1. Sn(100) bonded to ZrO2(100) (polar orthorhombic hafnia type): ML-r²SCAN+rVV10 with HSE06 band edges n-SBH 1.31 eV
2. NiAl(110) bonded to fluorite-type CaF2(110): ML-r²SCAN+rVV10 with HSE06 band edges n-SBH 3.53 eV